Estimates for ideal, clean interfaces

Zn(0001) on MgF2(100) (rutile structure) by ML-estimated r2SCAN+rVV10 (remark: this method failed a lab check: a work of adhesion's change between two substrates) → work of separation 0.24 J m-2
WB(112) (α-MoB type) with a Sr(111) overlayer by ML-estimated r2SCAN+rVV10 (remark: this method has passed no lab check, and failed one on pairs that react) → work of separation 2.17 J m-2
Sr₂Ru₃O₁₀(100)/WSi₂(001) stack by ML-estimated r2SCAN+rVV10 → work of separation 2.49 J m-2
Ir(110)/Y₂BiO₂(101) stack by ML-estimated r2SCAN+rVV10 → work of separation 2.62 J m-2
Ba₂TiSi₂O₈(110)/K₃Sb(0001) stack by ML-estimated r2SCAN+rVV10 → work of separation 1.08 J m-2
C2/m NbAs2(10-1) on Cmcm SrSn(010) by ML-estimated r2SCAN+rVV10 → work of separation 1.16 J m-2
Pm-3m MgAu(100) on Imma BaAg2(011) by ML-estimated r2SCAN+rVV10 → work of separation 1.58 J m-2
ScB₂(101̄1)/Cu₂SnTe₃(010) stack by ML-estimated r2SCAN+rVV10 → work of separation 1.55 J m-2